Rough figures, taken from calculations and perturbed at random

Formula  Space group  Case  Method  Migration energy for two-dimensional diffusion in the (1 1 1) plane [eV]
CaF₂  No. 225  phosphorus diffusing interstitially, fluorite-type, q=-1  approximate HSE06  0.3